Learned estimates of DFT results for materials that may not exist (not first-principles results):

* Mo4AlGeC2 (P-6m2): ML-DFT-r2SCAN Debye temp. 514 K
* Sr₃IrN₄ (C2/m): ML-DFT-r2SCAN unscreened free-electron (Drude) plasma energy 1.32 eV
* Ag₂PtCl₈ (C2/m): ML-r2SCAN+rVV10 mass density 4.21 g/cm^3
* Hf2GaSc (Cmcm): ML-DFT-r2SCAN αs (opaque sample) 44.0 %